Formula & Symmetry & Functional & Remark & Result \\
\hline
Fd-3m TiW(111) [bcc (111)] on I-42d CuInTe2(001) & - & ML-r2SCAN+rVV10 & this method failed a lab check & interfacial work of separation 3.09 J/m² \\
YGa on amorphous Al2O3 & - & ML-r²SCAN & a learned potential made the glass & unrelaxed W_sep 2.75 J/m² \\
triclinic barium palladium bismuth fluoride Ba2Pd2BiF12 & P-1 & ML-r2SCAN+U & - & B0 50.6 GPa \\
monoclinic Y-Zn-Be-Al compound Y2Zn5Be2Al3 & C2/m & ML-r2SCAN, quasi-harmonic to first order & - & αV/3 at room temperature (r2SCAN) 13.6 ×10⁻⁶ K⁻¹ \\
P63/mmc WSe2(0001) on top of P21/c SrNb2O6(010) & - & ML-r2SCAN+rVV10 with HSE06 band edges & - & barrier height for holes going from the film to the substrate 2.64 eV \\
F-43m InAs(110) on top of I-42d ZnSnAs2(100), lattice match 2 & - & ML-r2SCAN+rVV10 & this method failed a lab check & interfacial work of separation 0.93 J/m² \\
hexagonal Zr-Pd-Al compound ZrPdAl & P-62m & ML-r²SCAN & - & shear modulus μ 58 GPa \\
monoclinic Br3SV & P21/c & ML-r2SCAN+U & - & me* 17.6 m0 \\